Rough figures, taken from calculations and perturbed at random

1. baddeleyite-type HfO2, complex of a Mg_Hf substitution and a missing oxygen atom: approximate HSE06 (remark: at or just beyond a band edge in HSE06) ε(-2/-3) referenced to the valence band edge 5.74 eV